# Machine-learning estimates (not simulated directly)

With ML-r²SCAN+rVV10, we obtain for ordered Mg0.5Cd0.5S (space group #193) a mean κ_lat at 300 K with no phonon–isotope scattering (r2SCAN phonon BTE) of 3.7 W/m·K.
Calculations on CoSe (cobalt(II) selenide) (space group #84) (temperature: 300) with ML-r2SCAN meta-GGA yield a mean κ_lat at 300 K with no phonon–isotope scattering (r2SCAN phonon BTE) of 5.3 W/m·K.
With ML-r2SCAN meta-GGA, we obtain for Ga2TiO5 (space group #146) (temperature: 300) a mean κ_lat at 300 K with no phonon–isotope scattering (r2SCAN phonon BTE) of 4.9 W/m·K.
With ML-r2SCAN meta-GGA, we obtain for Rb32Po7TeO8 (space group #12) (temperature: 300 K) a lattice thermal conductivity without isotope scattering of 0.40 W/m·K.
Calculations on (SF3)(BF4) (space group P213) (at 300 K) with ML-r²SCAN+U yield a lattice thermal conductivity without isotope scattering of 0.60 W/m·K.
Calculations on KGdSiO4 (space group Pnma) (at 300 K) with ML-r2SCAN meta-GGA yield a lattice thermal conductivity without isotope scattering of 2.80 W/m·K.
With ML-r2SCAN meta-GGA, we obtain for Ra3CdSn2O8 (space group #123) (temperature: 300 K) a lattice thermal conductivity without isotope scattering of 3.08 W/m·K.
Calculations on K3Ti2Br9 (space group P21) (at 300 K) with ML-r²SCAN+U yield a lattice thermal conductivity without isotope scattering of 0.36 W/m·K.